# ML estimates for materials that may not exist

formula & space group & system & theory & remark & result \\
\hline
(0001)-oriented Cl1 Ga1 S1 surface & P-3m1 & - & ML-r²SCAN+rVV10 & - & IP 7.73 eV \\
YSb/GaN(000-1) stack & - & - & ML-r²SCAN with HSE06 band edges & this method failed a lab check & Schottky barrier height for electrons 0.49 eV \\
tetragonal TlInTe$_{2}$(110)/cubic Ge(111) & - & - & ML-r²SCAN+rVV10 & this method failed a lab check & work of separation W$_{sep}$ 0.75 J m-2 \\
Mg-W-Rh compound Mg$_{2}$WRh$_{3}$ & P4/mmm & - & ML-r2SCAN & - & shear modulus 82 GPa \\
monoclinic ZnV$_{2}$O$_{6}$(201) on top of zircon-type YVO$_{4}$(100) & - & - & ML-r²SCAN+rVV10 with HSE06 band edges & - & valence band offset E$_{v}$(ZnV$_{2}$O$_{6}$) − E$_{v}$(YVO$_{4}$) 0.01 eV \\
La$_{0.5}$Bi$_{0.5}$YO$_{3}$/LaInO$_{3}$ interface grown on LaScO$_{3}$(001) & - & - & an ML model of a dielectric-dependent hybrid with spin–orbit coupling & this method failed a lab check & valence band offset E$_{v}$(La$_{0.5}$Bi$_{0.5}$YO$_{3}$) − E$_{v}$(LaInO$_{3}$) 0.77 eV \\
AlAs$_{0.4375}$P$_{0.5625}$/In$_{0.875}$Ga$_{0.125}$As interface grown on GaAs$_{0.3125}$P$_{0.6875}$(001) & - & - & ML-HSE06 with spin–orbit coupling & this method failed a lab check & conduction band offset E$_{c}$(In$_{0.875}$Ga$_{0.125}$As) − E$_{c}$(AlAs$_{0.4375}$P$_{0.5625}$) -0.38 eV \\
magnesium tungsten sulfide (MgWS$_{4}$) & P2/c & sulfur vacancy hopping, ion charge: -2, path: the easiest & ML-r²SCAN on a learned potential's paths & - & migration energy ΔE$_{m}$ 1.02 eV \\